Read every value below as a machine-learned estimate of what the stated method would give, not as a calculation or measurement. Some random noise has been added.

Surrogate r2SCAN puts the interface segregation energy (referenced to the dopant inside the semiconductor, negative if the best interface site attracts it) for the amorphous Si0.6Ca0.4O1.16N0.29/SiGe(001) interface with the Pt_i defect (remark: an idealized interface; a learned potential made the glass) at -1.0 eV.
Using surrogate r2SCAN, we find that the solute segregation energy (energy with the dopant at its preferred interface site less that with it in the semiconductor) for a single Sb atom replacing Si located at the Si(110)/In (body-centred tetragonal) boundary (remark: an idealized interface) is -1.22 eV.
Property: bulk-to-interface segregation energy; system: substitutional C at the buried interface of LaSi (FeB type)-covered SiGe(001) (remark: an idealized interface); surrogate r2SCAN value: -0.5 eV.
At the surrogate r2SCAN level, the interface segregation energy (lowest-energy interface site minus semiconductor bulk site) for one Al atom in an interstitial position at the Si(111) face beneath a layer of ScNi2Ga (remark: an idealized interface) is -2.4 eV.
In the surrogate r2SCAN description of Zr at an interstitial site at the interface of Si(110) with an overlayer of Ta (bcc) (remark: an idealized interface), the energy of segregation (dopant at the optimal interface site minus dopant in the semiconductor) is -2.16 eV.
Going by surrogate r2SCAN, the segregation energy per dopant atom for the amorphous Ta0.7Ga0.3O2.2/Si(001) interface with an interstitial N atom (remark: an idealized interface; a learned potential made the glass) should be -1.0 eV.
The table lists the surrogate r2SCAN interfacial dopant segregation energy for the PdSi/Si(110) interface with an interstitial Ag atom (remark: an idealized interface) as about -1.88 eV.
Surrogate r2SCAN puts the segregation energy (negative when the best interface site is more stable than a site inside the semiconductor) for an extra B atom between lattice sites at the interface of Si3Ge(001) with an overlayer of amorphous Y2Zr2O7 (remark: an idealized interface; a learned potential made the glass) at -3.81 eV.
The surrogate r2SCAN result for the segregation energy (negative when the best interface site is more stable than a site inside the semiconductor) of the amorphous Sc0.9Hf0.1O1.55/Si(001) heterointerface hosting In occupying one Si site (remark: an idealized interface; a learned potential made the glass) is 0.7 eV.
